Within an ML model of the study of a defect (r2SCAN, against HSE06's band edges), interstitial Ru in Ac2MgSiO6 (R-3) (remark: further charges may be stable) is found to have an E_form (mid-gap Fermi level, growth conditions favoring the defect) of 7.31 eV.